Estimates for ideal, clean interfaces

With estimated r²SCAN+rVV10, we obtain for the cubic tantalum nitride (100)/hexagonal niobium gallium carbide (0001) interface a work of separation of 3.87 J/m².

With estimated r²SCAN+rVV10, we obtain for the hexagonal Nb3Se4(10-10)/fluorite thorium dioxide (110) interface (remark: this method failed a lab check: work of separation) a work of separation of 1.12 J/m².

With estimated r²SCAN+rVV10, we obtain for the cubic Pd3Sn(111)/cubic Mo3Ge(100) interface a work of separation of 3.53 J/m².

Calculations on the orthorhombic SrSi6N8(010)/cubic sodium selenide (111) interface with estimated r²SCAN+rVV10 yield a work of separation of 0.44 J/m².

Calculations on the orthorhombic SrSn(001)/thortveitite-type lutetium pyrosilicate (010) interface with estimated r²SCAN+rVV10 (remark: this method failed a lab check: work of separation) yield a work of separation of 1.05 J/m².

With estimated r²SCAN+rVV10, we obtain for Pt3Sn(111) on a carbon(111) (diamond type) substrate (remark: this method failed its lab check) a work of separation of 1.41 J/m².

Calculations on the hexagonal ruthenium(0001)/cubic Laves phase ZrW2(110) interface with estimated r²SCAN+rVV10 yield a work of separation of 5.33 J/m².

With estimated r²SCAN+rVV10, we obtain for the fcc platinum(110)/cubic thallium hexachloroplatinate (110) interface (remark: this method failed a lab check: work of separation) a work of separation of 1.05 J/m².

Calculations on Pm-3m LuMg(110) on I-4 Ti3Ge(101) with estimated r²SCAN+rVV10 yield a work of separation of 2.61 J/m².

With estimated r²SCAN+rVV10, we obtain for the fcc palladium(111)/hexagonal tantalum diboride (10-11) interface a work of separation of 3.84 J/m².

With estimated r²SCAN+rVV10, we obtain for the cubic copper niobium selenide (100)/cubic germanium(100) interface a work of separation of 0.79 J/m².

With estimated r²SCAN+rVV10, we obtain for barium(110) on a thortveitite-type yttrium disilicate (111) substrate (remark: this method failed a lab check: a work of adhesion's change between two substrates) a work of separation of 0.94 J/m².

With estimated r²SCAN+rVV10, we obtain for the β-WP2(021)/tetragonal titanium diantimonide (101) interface a work of separation of 1.52 J/m².

Calculations on the hexagonal hafnium(0001)/tetragonal Ca4Sb2O(001) interface with estimated r²SCAN+rVV10 (remark: this method failed a lab check: work of separation) yield a work of separation of 1.39 J/m².

Calculations on the orthorhombic Ta3S2(010)/tetragonal bismuth oxyfluoride (001) interface with estimated r²SCAN+rVV10 (remark: this method failed a lab check: work of separation) yield a work of separation of 0.31 J/m².

With estimated r²SCAN+rVV10, we obtain for the cubic yttrium nitride (100)/rhombohedral barium hexafluorotitanate (11-20) interface a work of separation of 0.75 J/m².

Calculations on the CrB-type tantalum monoboride (010)/α-Ti3AlC2(0001) interface with estimated r²SCAN+rVV10 yield a work of separation of 5.38 J/m².

Calculations on Fm-3m PtIn2(111) on I-42m V3S(110) with estimated r²SCAN+rVV10 yield a work of separation of 1.94 J/m².

Calculations on the cubic zirconia(110)/B1 sodium iodide (110) interface with estimated r²SCAN+rVV10 yield a work of separation of 0.7 J/m².

Calculations on the rhombohedral Ti5Al2C3(0001)/hexagonal Nb5N6(0001) interface with estimated r²SCAN+rVV10 yield a work of separation of 2.16 J/m².

With estimated r²SCAN+rVV10, we obtain for the α-Al(110)/cubic scandium fluoride (100) interface (remark: this method failed a lab check: work of separation) a work of separation of 0.65 J/m².

Calculations on the B2 ErMg(110)/cubic niobium carbide (100) interface with estimated r²SCAN+rVV10 yield a work of separation of 2.69 J/m².

Calculations on the cubic Ta3Al2C(100)/scheelite calcium tungstate (112) interface with estimated r²SCAN+rVV10 (remark: this method failed a lab check: work of separation) yield a work of separation of 1.7 J/m².

Calculations on P-6m2 WC(11-20) on Fm-3m TbTe(100) with estimated r²SCAN+rVV10 yield a work of separation of 2.07 J/m².